ML estimates for known or invented materials

| Compound | Space group | Functional | Predicted band gap [eV] |
|---|---|---|---|
| NaEuAlH6 | F-43m, cubic | ML-DFT (r2SCAN) | 0.4 |
| Ba4CuNiSi2O12 | Cm | ML-DFT (r2SCAN) | 0.5 |
| BaGa2Te4 | Cccm, orthorhombic | ML-r2SCAN+rVV10 | 0.8 |
| ScMg4Zn3In2 | P4/mmm | ML-DFT (r2SCAN) | 0.0 |
| SrMgAu2 | Pnma, orthorhombic | ML-DFT (r2SCAN) | 0.0 |
| Ba3ScPu2O9 | P3m1 | ML-r2SCAN+U+rVV10 | 1.2 |
| LiPO3NH3 | P63 | ML-DFT (r2SCAN) | 6.4 |
| Hf4Zn3Si | C2/m, monoclinic | ML-DFT (r2SCAN) | 0.0 |